Values estimated by a neural network for real and hypothetical materials (not first-principles results).

With ML-r²SCAN, we obtain for a film of Nb2AlC on Si (111), with segregated C an interface energy E_int of 0.4 J m⁻².
With ML-r²SCAN, we obtain for a film of AgZn on InAlAs2 (110) an interface energy E_int of 0.7 J m⁻².